Machine-learning estimates, not calculations

TlInSe₂ (100) [I4/mcm] with a MnTe (0001) [P6₃/mmc] overlayer by surrogate r2SCAN+rVV10 -> separation work 0.36 J/m²
Fe (110) bonded to NiSi (011) (MnP structure) by surrogate r2SCAN+rVV10 (remark: this method has passed no lab check, and failed one on pairs that react) -> ideal work of separation (W_sep) 3.91 J/m²
P63mc MoN(10-10) on Pnma BaH2(100) by surrogate r2SCAN+rVV10 (remark: this method failed a lab check: work of separation) -> separation work 2 J/m²
CoPt (101) [P4/mmm] with a LaRh₂ (111) [Fd3̄m] overlayer by surrogate r2SCAN+rVV10 -> separation work 3.23 J/m²
YbPd (110) [Pm3̄m] with a ZrTe₅ (010) [Cmcm] overlayer by surrogate r2SCAN+rVV10 -> separation work 1.32 J/m²
Y₃Ge₄ (001) [Cmcm] with a NbB₂ (112̄0) [P6/mmm] overlayer by surrogate r2SCAN+rVV10 -> separation work 3.04 J/m²
FeCo (110) [Pm3̄m] with a NbN (101̄0) [P6̄m2] overlayer by surrogate r2SCAN+rVV10 -> separation work 3.21 J/m²
Ru (0001) [P6₃/mmc] with a CoPt (001) [P4/mmm] overlayer by surrogate r2SCAN+rVV10 -> separation work 4.88 J/m²